{"compound": "Li₂SrHfO₄", "space_group": "I-42m", "system": "(110)-oriented surface, from the bulk band edges", "method": "ML-r2SCAN meta-GGA", "ionization energy [eV]": 5.35}
{"compound": "RbKGeS₃", "space_group": "C2/m", "system": "(111)-oriented surface, from the bulk band edges", "method": "ML-HSE06 hybrid DFT", "ionization energy [eV]": 5.34}
{"compound": "MnIn2O4", "space_group": "Fd-3m", "system": "(100) surface, from the bulk band edges", "method": "ML-r2SCAN+U", "ionization energy [eV]": 5.38}
{"compound": "Li₈Bi₂PtO₁₀", "space_group": "C2/m", "system": "(20-5)-oriented surface, from the bulk band edges", "method": "ML-r2SCAN meta-GGA", "ionization energy [eV]": 5.23}
{"compound": "Na₃PdGa₃O₈", "space_group": "R-3m", "system": "(0001)-oriented surface, from the bulk band edges", "method": "ML-HSE06 hybrid DFT", "ionization energy [eV]": 3.10}
{"compound": "MgAu₂(SO₄)₄", "space_group": "C2/m", "system": "(010)-oriented surface, from the bulk band edges", "method": "ML-HSE06 hybrid DFT", "ionization energy [eV]": 10.03}
{"compound": "MgTiN₂", "space_group": "R-3m", "system": "(10-14)-oriented surface, from the bulk band edges", "method": "ML-HSE06 hybrid DFT", "ionization energy [eV]": 4.56}
{"compound": "indium antimonide", "space_group": "F-43m", "system": "(110)-oriented surface, from the bulk band edges", "method": "ML-r2SCAN+rVV10", "ionization energy [eV]": 4.71}